Within ML-r2SCAN+rVV10, AgLa2TlS4 (C2/c) is found to have a phonon free energy at 50 K of 25 meV atom⁻¹. Within ML-r2SCAN+rVV10, Ba2AgN (R-3m) is found to have a phonon free energy at 50 K of 20 meV atom⁻¹. InAl2Ca7P17 (P21/c) was studied in ML-r2SCAN meta-GGA, where its phonon free energy at 50 K equals 44 meV atom⁻¹. OsInBa2O6 (Fm-3m) was studied in ML-r2SCAN meta-GGA, where its phonon free energy at 50 K equals 54 meV atom⁻¹.